According to ML-r2SCAN+rVV10 with HSE06 band edges, P63/mmc Ti2AlC(0001) on R-3m CaCN2(01-12) (remark: this method failed a lab check) has a hole barrier of 3.42 eV.

At the ML-r2SCAN+rVV10 with HSE06 band edges level, P63/mmc Co(0001) on Pnma SrZnO2(100) (remark: this method failed a lab check) shows a hole barrier of 2.14 eV.